CrPa₂O₇(0001) slab (space group R3̄m) | ML-r2SCAN+rVV10 | work function Φ: 6.70 eV
junction between β-Al₁.₂₅In₀.₂₅Ga₀.₅O₃ and β-Al₀.₂₅In₀.₅Ga₁.₂₅O₃ on β-In₀.₂₅Ga₁.₇₅O₃(001) | an ML model of a dielectric-dependent hybrid + spin-orbit coupling (remark: this method failed a lab check) | ΔE_c (β-Al₀.₂₅In₀.₅Ga₁.₂₅O₃ relative to β-Al₁.₂₅In₀.₂₅Ga₀.₅O₃): -0.76 eV
junction between ZnMgSe (Zn content 75%) and AlGaAs (Al content 81.25%) on GaAs(001) | ML-HSE06 + spin-orbit coupling (remark: this method failed a lab check) | ΔE_c (Al₀.₈₁₂₅Ga₀.₁₈₇₅As relative to Zn₀.₇₅Mg₀.₂₅Se): 0.21 eV
Li₃MnCl₈ (space group C2/m) | ML-HSE06 | predicted band gap E_g: 0.12 eV
HfFe₆Ir₆ (space group Immm) | ML-r²SCAN | ω_p: 2.72 eV
1L-MoSi₂N₄ contacted by Mo(100) | ML-r2SCAN+rVV10 | unrelaxed work of separation W_sep: 1.06 J/m^2
Li2Cd2Zn5GeS10 (space group C2/c) | an ML model of an optimally tuned hybrid with spin-orbit coupling | predicted band gap E_g: 3.17 eV
Ba₃Fe₂Mo₂O₁₂ (space group P1) | ML-HSE06 | predicted band gap E_g: 3.13 eV